| formula | symmetry | method | remark | result |
|---|---|---|---|---|
| tetragonal Mg₁₆TiSn₁₅As₃₂ | I4̄, No. 82 | ML-r2SCANh | - | estimated band gap 1.56 eV |
| NdAlO₃(011̄2) on a RbN₃(001) substrate | - | ML-r2SCAN+rVV10 | this method failed a lab check | work of separation 1.12 J/m² |
| CdSnAs₂(110) on an orthorhombic CuS(001) substrate | - | ML-r2SCAN+rVV10 | this method failed a lab check | work of separation 0.37 J/m² |
| triclinic barium yttrium oxide (BaY₂O₄) | P1̄, No. 2 | ML-r²SCAN | - | electronic permittivity 3.83 |